- C12H12CuN2O2S (space group P-1): ML-HSE06 hybrid DFT predicted bandgap 3.0 eV
- LiBaNbS4 (space group P2_1/m): ML-HSE06 hybrid DFT predicted bandgap 2.9 eV
- Y2Zr3O9 (space group I-4m2): ML-HSE06 hybrid DFT predicted bandgap 4.3 eV
- Sc2GaTe (space group P6_3/mmc): ML-HSE06 hybrid DFT predicted bandgap 0.0 eV
- WIn15Sb8P8 (space group C2): ML-HSE06 hybrid DFT predicted bandgap 0.3 eV
- Sb2(AsO3)2(AsO4) (space group C2/c): ML-HSEsol predicted bandgap 0.7 eV
- Mg2GeSnSb4 (space group P1): ML-HSE06 hybrid DFT predicted bandgap 1.0 eV
- CoRh2Se4 (space group Fd-3m): ML-DD-RSH-CAM with spin-orbit coupling predicted bandgap 1.0 eV
- Zr2Ge4Te7 (space group R-3m): ML-HSE06 hybrid DFT predicted bandgap 0.1 eV
- BaBeGaF7 (space group C222_1): ML-HSE06 hybrid DFT predicted bandgap 8.9 eV
- PrAlTe2 (space group R-3m): ML-HSE06 hybrid DFT (remark: 4f levels left out) predicted bandgap 0.0 eV
- Sr3MnTa2O9 (space group P-3m1): ML-HSE06 hybrid DFT predicted bandgap 3.0 eV
- K2MnRh2S6 (space group C2/m): ML-HSE06+D3 predicted bandgap 1.6 eV
- NiSc(VO4)2 (space group Im-3): ML-HSE06 hybrid DFT predicted bandgap 1.8 eV
- Li2CdSnTe4 (space group I-42m): ML-HSE06 hybrid DFT predicted bandgap 1.6 eV
- C20H16MnN6O10 (space group P-1): ML-HSE06 hybrid DFT predicted bandgap 2.7 eV
- Ba5Zn2(BiO3)4F2 (space group C2/c): ML-HSE06 hybrid DFT predicted bandgap 3.5 eV
- CaPb4Se5 (space group P3): ML-HSE06 hybrid DFT predicted bandgap 1.3 eV
- V(SeH)Se (space group Pmm2): ML-HSE06 hybrid DFT predicted bandgap 1.1 eV
- Na2Ba2OTe2 (space group I4/mmm): ML-HSE06 hybrid DFT predicted bandgap 2.9 eV
- KMoAs7P2O26 (space group Fddd): ML-HSE06 hybrid DFT predicted bandgap 2.7 eV
- H20C23N8O14 (space group Fmm2): ML-HSE06 hybrid DFT predicted bandgap 2.8 eV
- Rb11Pu3MoBr20Cl4 (space group P-1): ML-HSE06 hybrid DFT predicted bandgap 2.3 eV
- Li6Sc3InFe2O12 (space group P2_1): ML-HSE06 hybrid DFT predicted bandgap 4.0 eV
- Rb4BaU3O12 (space group Im-3m): ML-HSE06 hybrid DFT predicted bandgap 3.9 eV
- Sr6ZnPt3Au2 (space group P42/mnm): ML-HSE06 hybrid DFT predicted bandgap 0.0 eV
- C6H16LuN2O6Sb2 (space group P-1): ML-HSE06 hybrid DFT predicted bandgap 5.0 eV
- Y2Rh3AgSi4 (space group P-4m2): ML-HSE06 hybrid DFT predicted bandgap 0.0 eV
- PaOSeI (space group R3m): ML-HSE06 hybrid DFT predicted bandgap 1.5 eV
- Ta2TeS2 (space group C2/m): ML-HSE06 hybrid DFT predicted bandgap 0.0 eV
- Nd4Be6Si3O18 (space group R3): ML-HSE06 hybrid DFT (remark: 4f levels left out) predicted bandgap 6.6 eV
- In3YN4 (space group Pmn2_1): ML-DD-RSH-CAM with spin-orbit coupling predicted bandgap 1.7 eV